Estimates, from a fitted model

# ML-estimated energy of formation [eV/atom]; ML-estimated volume modulus [GPa]
Gd7Rh3 -0.58 57
Sm3AgOsO8 -2.64 138
FeF5 -1.70 13.4
GeC (space group P63mc) 0.12 197
CdCo (space group Pm-3m, no. 221) 0.13 105
FeI3 -0.30 12.8
Mo4Sb3 -0.09 122
Rh2(SeO4)3 (space group R-3) -0.75 62
LuBiO3 -2.52 87
WS0.3O2.7 -2.01 73
CuRu4 0.06 264
InY6Zn5 -0.48 63
EuBr3 -2.03 23.8
Hf0.9108Tm0.0092Se (space group P-6m2, no. 187) -1.34 137
C3N 0.19 40.2
Ti2Si3 -0.65 145